orthorhombic Ca14CuHgO16 (space group No. 47), Ca–Cu antisite pair, charge: 0 by ML-r2SCAN -> formation energy of a close antisite pair 0.37 eV
tetragonal LiGa2Ge2(301) surface (space group No. 122) by ML-r2SCAN+rVV10 -> surface energy per unit area 0.81 J/m^2
tetragonal Zr5ZnAl4 (space group No. 123) by ML-r2SCAN -> predicted band-gap energy 0.00 eV
orthorhombic Sc2IrPdIn4 (space group No. 38) by ML-r2SCAN -> predicted band-gap energy 0.00 eV
Be4SeS3 (space group Pmn21), S vacancy by ML-r2SCAN+rVV10 with HSE06 band edges (remark: further charges may be stable) -> (−/0) level relative to the valence band maximum 3.59 eV
Hf3MgSc8Co2Rh2 (space group F-43m) by ML-r2SCAN -> ΔEf -0.33 eV/atom
melt-quenched amorphous Si0.8La0.2OxNy (N/(N+O) = 0.17) by ML-r2SCAN (remark: a learned potential made the glass) -> predicted band gap Eg including band-tail states 3.60 eV
trigonal WB15C8 (space group No. 156) by ML-r2SCAN -> ΔEf -0.08 eV/atom
trigonal EuAlWO6 (space group No. 149) by ML-r2SCAN (remark: without LO-TO splitting) -> highest phonon wavenumber at q = 0 (without LO–TO splitting) 809 cm⁻¹
Ni(111)/VSi2(11−21) by ML-r2SCAN+rVV10 (remark: this method failed a lab check) -> interfacial work of separation 4.30 J/m^2
hexagonal Mo3AsTe3(11-20) surface (space group No. 176) by ML-r2SCAN+rVV10 -> work function φ 4.82 eV
β-AlIn0.25Ga0.75O3/β-Al1.5Ga0.5O3 interface, (001) orientation, at the in-plane lattice constant of β-In0.5Ga1.5O3 by an ML model of a dielectric-dependent hybrid + spin-orbit coupling (remark: this method failed a lab check) -> conduction band step from β-AlIn0.25Ga0.75O3 to β-Al1.5Ga0.5O3 0.61 eV
YCu4Au3O12 (space group Im-3), interstitial H by an ML model of the study of a defect (r2SCAN+rVV10, against HSE06's band edges) (remark: further charges may be stable) -> ΔEf of the defect at midgap under optimal growth conditions for its formation 0.54 eV
monoclinic CrN2OF7 (space group No. 4) by ML-HSE06 -> predicted band-gap energy 4.24 eV
orthorhombic CaCd2Se3 (space group No. 44) by ML-HSE06 -> predicted band-gap energy 2.35 eV
melt-quenched amorphous Zr0.92Ta0.08O2.04 by ML-r2SCAN (remark: a learned potential made the glass) -> zero-frequency dielectric constant 24.1
monoclinic CsLa2AgSe4(10-1) surface (space group No. 12), from the bulk band edges by ML-HSE06 -> ionization potential (IP) 4.88 eV
monoclinic BaSr4Ca3Sb2As2O2 (space group No. 15), 300 K by ML-r2SCAN+rVV10 -> lattice thermal conductivity without isotope scattering 1.85 W m⁻¹ K⁻¹
Rh(001)/RuB2(110) by ML-r2SCAN+rVV10 (remark: this method failed a lab check) -> interfacial work of separation 4.96 J/m^2
film of InLa on a-HfSiO4, interfacial oxygen 7 nm⁻² by ML-r2SCAN (remark: a learned potential made the glass; this method failed a lab check) -> effective work function 3.83 eV
tetragonal BaTaW3S8 (space group No. 141) by ML-HSE06 -> predicted band-gap energy 0.57 eV
Sr4Ag2Mo (space group R-3m) by ML-r2SCAN -> Drude plasma frequency 2.37 eV
Pt(001)/BaO(110) by ML-r2SCAN+rVV10 with HSE06 band edges -> n-type Schottky barrier 1.31 eV
Zr3OC4 (space group R-3m), (01-12) surface by ML-r2SCAN -> work function φ 3.39 eV